Estimates for ideal, clean interfaces

Fm-3m ZrO2(111) on Fm-3m ThO2(111); surrogate r2SCAN+rVV10; work of separation per unit area 1.06 J/m²
Pm-3m ScPt3(110) on Pm-3m TiIr3(100); surrogate r2SCAN+rVV10; work of separation per unit area 4.99 J/m²
YPt3(110)/SrTiO3(100) stack; surrogate r2SCAN+rVV10 (remark: this method failed a lab check: work of separation); work of separation per unit area 1.9 J/m²
K2SO4(001)/LaTaO4(001) stack; surrogate r2SCAN+rVV10; work of separation per unit area 0.85 J/m²
FeCo(110)/Bi2O2Se(103) stack; surrogate r2SCAN+rVV10 (remark: this method failed a lab check: work of separation); work of separation per unit area 1.92 J/m²
Zn(0001)/K2NiF4-structured Sr2TiO4(001) stack; surrogate r2SCAN+rVV10 (remark: this method failed a lab check: a work of adhesion's change between two substrates); interface separation energy 0.8 J/m²
LaPb3(111)/CaMg2N2(0001) stack; surrogate r2SCAN+rVV10 (remark: this method failed a lab check: work of separation); work of separation per unit area 1.11 J/m²
cubic La(100)/Al(111) stack; surrogate r2SCAN+rVV10; work of separation per unit area 2.12 J/m²
La(111)/B-terminated aluminium diboride-structured MgB2(10−14) stack; surrogate r2SCAN+rVV10 (remark: this method has passed no lab check, and failed one on pairs that react); interface separation energy 2.48 J/m²
P-6m2 TaN(10-11) on I4/mcm AgAuF4(100); surrogate r2SCAN+rVV10 (remark: this method failed a lab check: work of separation); work of separation per unit area 5.17 J/m²
Tl(0001) on SrF2(110) (fluorite structure); surrogate r2SCAN+rVV10 (remark: this method failed a lab check: a work of adhesion's change between two substrates); interface separation energy 0.34 J/m²
TiNiSn(100)/BeTe(110) stack; surrogate r2SCAN+rVV10; work of separation per unit area 1.01 J/m²
Pm-3m NdCd(100) on Fm-3m Al(111); surrogate r2SCAN+rVV10; work of separation per unit area 2.18 J/m²
BaZnF4(010)/BaSiO3(001) stack; surrogate r2SCAN+rVV10; work of separation per unit area 0.57 J/m²
Ni(111)/thortveitite-structured Y2Si2O7(111) stack; surrogate r2SCAN+rVV10 (remark: this method failed a lab check: a work of adhesion's change between two substrates); interface separation energy 1.01 J/m²
Bi2Se3O10(100)/Bi2GeO5(100) stack; surrogate r2SCAN+rVV10; work of separation per unit area 0.67 J/m²
Fm-3m TbAs(100) on P63/mmc Hf(0001); surrogate r2SCAN+rVV10; work of separation per unit area 2.48 J/m²
Pmmn RuB2(110) on R-3 CaSnO3(01-12); surrogate r2SCAN+rVV10 (remark: this method failed a lab check: work of separation); work of separation per unit area 2.01 J/m²
Ar(110)/Mg3Nb6O11(11-20) stack; surrogate r2SCAN+rVV10; work of separation per unit area 0.26 J/m²
Ce(111)/FeSi-structured CoSi(001) stack; surrogate r2SCAN+rVV10 (remark: this method has passed no lab check, and failed one on pairs that react); interface separation energy 3.35 J/m²
Pnma PrScO3(100) on Pnma CaSnO3(001); surrogate r2SCAN+rVV10; work of separation per unit area 2.95 J/m²
Pd(111)/TaO2(100) stack; surrogate r2SCAN+rVV10; work of separation per unit area 2.14 J/m²
NiSb(10-10)/Ca2Ge(011) stack; surrogate r2SCAN+rVV10 (remark: this method failed a lab check: work of separation); work of separation per unit area 1.62 J/m²
ZrB2(11-20)/MgCu2(100) stack; surrogate r2SCAN+rVV10; work of separation per unit area 3.23 J/m²